Predictions of a model fitted to DFT for materials that may not exist (not calculations).

compound, space group, method, remark, result
amorphous Hf53Y47 oxide, -, ML-r2SCAN+rVV10, a learned potential made the glass, formation energy -3.77 eV/atom
monolayer BiOBr in contact with Cu(100), -, ML-r2SCAN+rVV10, -, unrelaxed work of separation W_sep 0.50 J/m^2
In(101) on Cu2O(111) (cuprite structure), -, ML-r2SCAN+rVV10 with HSE06 band edges, -, Schottky barrier height for electrons 0.85 eV
SeHLiO2, "C2/c, #15", ML-r2SCAN+rVV10, -, hole mass 3.11 m0